A (111)-oriented surface of Ca1 Ga1 Mg14 in Amm2 was studied in ML-r²SCAN, where its work function equals 3.65 eV.
A (021)-oriented surface of Nd1 Rh1 Se3 in Cmcm was studied in ML-r²SCAN, where its work function equals 5.32 eV.
The (01-12) surface of KGd2Cu34H2S18 in R-3m was studied in ML-r²SCAN, where its work function equals 4.46 eV.
A (112)-oriented surface of B4 Nb1 Zr1 in Immm was studied in ML-r²SCAN, where its work function equals 4.17 eV.